Estimated by a model fitted to DFT

According to ML-estimated r2SCAN+rVV10, P63/mmc Ti2AlC(0001) on Fm-3m YH2(111) has a work per unit area to separate the interface into two free surfaces of 2.3 J/m^2.
According to ML-estimated r2SCAN+rVV10, SnNb$_{2}$O$_{6}$(100) on top of CaPtF$_{6}$(01$\bar{1}$2) has a work per unit area to separate the interface into two free surfaces of 0.3 J/m^2.
According to ML-estimated r2SCAN+rVV10, Ti$_{3}$AlC$_{2}$(0001) on top of NbTe$_{2}$(20$\bar{1}$) has a work per unit area to separate the interface into two free surfaces of 2.4 J/m^2.
At the ML-estimated r2SCAN+rVV10 level, ZrSi$_{2}$(010) on top of TiPtGe(100) (remark: this method failed a lab check: work of separation) shows a work per unit area to separate the interface into two free surfaces of 3.4 J/m^2.
According to ML-estimated r2SCAN+rVV10, Ca(111) on top of Pb(100) has a work per unit area to separate the interface into two free surfaces of 1.4 J/m^2.
According to ML-estimated r2SCAN+rVV10, Ti$_{2}$C(111) on top of CaIn$_{2}$P$_{2}$(0001) (remark: this method failed a lab check: work of separation) has a work per unit area to separate the interface into two free surfaces of 3 J/m^2.
At the ML-estimated r2SCAN+rVV10 level, Fm-3m Co2MnSn(100) on Pm-3m ThTe(110) shows a work per unit area to separate the interface into two free surfaces of 3.1 J/m^2.
At the ML-estimated r2SCAN+rVV10 level, Ti$_{2}$AlC(0001) on top of Ac$_{2}$O$_{3}$(01$\bar{1}$1) (remark: this method failed a lab check: work of separation) shows a work per unit area to separate the interface into two free surfaces of 1.6 J/m^2.
According to ML-estimated r2SCAN+rVV10, Ga(010)/VN(001) (remark: this method has passed no lab check, and failed one on pairs that react) has a reversible work per unit area to separate the interface into two free surfaces of 1.3 J/m^2.
At the ML-estimated r2SCAN+rVV10 level, Cmcm Hf3AlN(010) on Pnma ZrGe(110) shows a work per unit area to separate the interface into two free surfaces of 3.1 J/m^2.
According to ML-estimated r2SCAN+rVV10, Fe$_{3}$Al(100) on top of body-centered cubic W(110) has a work per unit area to separate the interface into two free surfaces of 4.8 J/m^2.
According to ML-estimated r2SCAN+rVV10, TiN(001)/Li$_{2}$CO$_{3}$(001) (remark: this method failed a lab check: a work of adhesion's change between two substrates) has a reversible work per unit area to separate the interface into two free surfaces of 0.5 J/m^2.
According to ML-estimated r2SCAN+rVV10, Cu$_{3}$Al(100) on top of InSbS$_{3}$(001) (remark: this method failed a lab check: work of separation) has a work per unit area to separate the interface into two free surfaces of 1 J/m^2.
According to ML-estimated r2SCAN+rVV10, P21/m ZrS3(001) on P42/nmc HfO2(001) has a work per unit area to separate the interface into two free surfaces of 0.3 J/m^2.
At the ML-estimated r2SCAN+rVV10 level, WC(10$\bar{1}$0) on top of Li(110) shows a work per unit area to separate the interface into two free surfaces of 2.8 J/m^2.
According to ML-estimated r2SCAN+rVV10, Pnma TiSi(110) on P-62m Pd2Ge(10-10) has a work per unit area to separate the interface into two free surfaces of 3 J/m^2.
According to ML-estimated r2SCAN+rVV10, SiC(110) [F$\bar{4}$3m] on top of CdTe(110) has a work per unit area to separate the interface into two free surfaces of 0.9 J/m^2.
At the ML-estimated r2SCAN+rVV10 level, NiSi(011) on top of TiRe(100) shows a work per unit area to separate the interface into two free surfaces of 5.1 J/m^2.
According to ML-estimated r2SCAN+rVV10, Nb$_{3}$Si$_{2}$(100) on top of AgScSe$_{2}$(10$\bar{1}$4) (remark: this method failed a lab check: work of separation) has a work per unit area to separate the interface into two free surfaces of 2.1 J/m^2.
At the ML-estimated r2SCAN+rVV10 level, Pm-3m ThRh3(100) on Pm-3m SrZrO3(100) (remark: this method failed a lab check: work of separation) shows a work per unit area to separate the interface into two free surfaces of 2.2 J/m^2.
At the ML-estimated r2SCAN+rVV10 level, CoGe(001) on top of WC(10$\bar{1}$0) shows a work per unit area to separate the interface into two free surfaces of 3.8 J/m^2.
At the ML-estimated r2SCAN+rVV10 level, P2/c InTaO4(110) on Cmcm BaCu4S3(010) shows a work per unit area to separate the interface into two free surfaces of 1.2 J/m^2.
According to ML-estimated r2SCAN+rVV10, PbS(111) on top of GaAs(111)B has a work per unit area to separate the interface into two free surfaces of 1.2 J/m^2.
At the ML-estimated r2SCAN+rVV10 level, ScBO$_{3}$(10$\bar{1}$1) on top of SrBiO$_{3}$(10$\bar{1}$) shows a work per unit area to separate the interface into two free surfaces of 1 J/m^2.